| formula | symmetry | functional | remark | result |
|---|---|---|---|---|
| amorphous (Ta2O5)0.575(ZnO)0.425 | - | ML-r2SCAN+rVV10 | a learned potential made the glass | Young modulus 93 GPa |
| largely disordered Pt3Zr/a-SiO2 interface | - | ML-DFT (r2SCAN) | a learned potential made the glass; this method failed a lab check | WF_eff 4.3 eV |
| AlP1−xSbx (x = 0.1875)/InxAl1−xP (x = 0.25) interface, (001) orientation, at the in-plane lattice constant of GaAs | - | ML-HSE06 with spin–orbit coupling | this method failed a lab check | CBM of In0.25Al0.75P relative to AlP0.8125Sb0.1875 0.1 eV |
| amorphous (SrO)0.59(HfO2)0.41 | - | ML-r2SCAN with HSE06's shift | a learned potential made the glass; this method failed a lab check | estimated optical gap E_opt from Tauc extrapolation 5.0 eV |
| Ba3MgHf6Ta2O21 | P63/mcm | ML-DFT (r2SCAN) | - | ΔHf -3.5 eV/atom |
| Pd2Ga on AlGaAs2(110) | - | ML-r2SCAN with HSE06 band edges | this method failed a lab check | n-type Schottky barrier height 1.0 eV |
| Ca2BIrO6 | C2/m | ML-PBEsol+U | - | static dielectric constant ε0 19 |
| amorphous (TiO2)0.62(ZrO2)0.29(MgO)0.09 | - | ML-r2SCAN+rVV10 | a learned potential made the glass | Young modulus 128 GPa |